{"compound": "RbBiGeO4", "space_group": "#11", "method": "ML-r2SCAN", "hole effective mass m_p* [m_0]": 4.4}
{"compound": "Ti6Ga3Sn2Rh", "space_group": "#44", "method": "ML-r2SCAN", "ΔH_f [eV per atom]": -0.50}
{"compound": "LaSc0.25Al0.75O3/KSb0.75Nb0.25O3 on a (001) KNb0.25Sb0.75O3 substrate", "method": "an ML model of a dielectric-dependent hybrid+SOC", "remark": "this method failed a lab check", "valence-band offset (LaAl0.75Sc0.25O3 minus KNb0.25Sb0.75O3) [eV]": 0.51}
{"compound": "Mg2BN2At(001) surface", "space_group": "#15", "method": "ML-r2SCAN", "valence band maximum below the vacuum level [eV]": 5.67}
{"compound": "PtS2 (0001) [P-3m1] on top of BaWO4 (112) [I41/a], lattice match 2", "method": "ML-r2SCAN+rVV10", "remark": "this method failed a lab check", "work of interfacial separation [J/m²]": 0.31}
{"compound": "CsYO2", "space_group": "#166", "system": "Cs(Y) center, in the growth that favours it most", "method": "ML-r2SCAN with HSE06 band edges", "remark": "further charges may be stable", "formation energy ΔE_f with the Fermi level at the center of the bandgap [eV]": 2.00}
{"compound": "P6/mmm NbB2(10-11) on P-3m1 La2O3(01-11)", "method": "ML-r2SCAN+rVV10", "remark": "this method failed a lab check", "work of interfacial separation [J/m²]": 1.24}
{"compound": "amorphous aluminum barium lutetium oxide (Ba/(Al+Ba+Lu) = 0.28, Lu/(Al+Ba+Lu) = 0.16)", "method": "ML-r2SCAN+rVV10", "remark": "a learned potential made the glass", "Young's modulus (Y) [GPa]": 78}
{"compound": "Ga2GeTe", "space_group": "#122", "method": "ML-r2SCAN+rVV10", "Tr(κ_L)/3 of the isotopically pure material at 300 K (BTE, r2SCAN functional) [W/(m·K)]": 11.1}
{"compound": "Ni3(BO3)2 kotoite", "system": "V(Ni) migration, ion charge: 2, path: the easiest", "method": "ML-HSE06 on a learned potential's paths", "migration energy ΔE_m [eV]": 1.64}
{"compound": "Ga9Sb2IO20F4", "space_group": "#15", "system": "at 300 K", "method": "ML-r2SCAN", "lattice contribution to thermal conductivity in the isotopically pure limit [W/(m·K)]": 5.8}
{"compound": "V", "space_group": "Im-3m", "system": "dilute Al solute", "method": "ML-r2SCAN", "enthalpy of solution from the pure element [eV]": -0.75}
{"compound": "C9H7NO4Zn", "space_group": "C2/c", "system": "S on O's site", "method": "ML-r2SCAN+rVV10 with HSE06 band edges", "remark": "further charges may be stable", "(+1/0) donor level above the valence band [eV]": 0.72}
{"compound": "RhIr2Cu", "space_group": "#160", "method": "ML-r2SCAN", "ΔH_f [eV per atom]": 0.01}
{"compound": "PrAsSe", "space_group": "#62", "method": "ML-r2SCAN+rVV10", "m_e* [m_0]": 0.248}
{"compound": "BaZnO2 (01-12) [P3121]/La2O3 (0001) [P-3m1]", "method": "ML-r2SCAN+rVV10 with HSE06 band edges", "valence-band offset (BaZnO2 minus La2O3) [eV]": 0.19}
{"compound": "Sr8Al3CoH28", "space_group": "C2/m", "method": "ML-r2SCAN", "predicted energy gap [eV]": 2.76}
{"compound": "Al3Sc (111) on a NiSi (111) substrate", "method": "ML-r2SCAN+rVV10", "remark": "this method failed a lab check", "work of separation (WoS) [J/m²]": 2.74}
{"compound": "ScRhZn", "space_group": "#63", "method": "ML-r2SCAN", "shear elastic modulus [GPa]": 46.7}
{"compound": "amorphous Mo56Hf29Al15 oxide", "method": "ML-r2SCAN+rVV10", "remark": "a learned potential made the glass", "Young's modulus (Y) [GPa]": 64}
{"compound": "Yb3Ge5/Ga2AsP (001) Schottky junction", "method": "ML-r2SCAN", "interfacial energy per unit area (γ_int) [J/m²]": 0.07}
{"compound": "a-SiBON (24.4 at.% Si, 12 at.% B, 57.2 at.% O and 6.4 at.% N)", "method": "ML-r2SCAN", "remark": "a learned potential made the glass", "static dielectric constant ε_0": 3.92}
{"compound": "Sc2SrTe4(100) surface", "space_group": "#12", "method": "ML-r2SCAN", "valence band maximum below the vacuum level [eV]": 3.66}
{"compound": "amorphous zirconium bismuth oxide (Bi/(Zr+Bi) = 0.39)", "method": "ML-r2SCAN+rVV10", "remark": "a learned potential made the glass", "Young's modulus (Y) [GPa]": 89}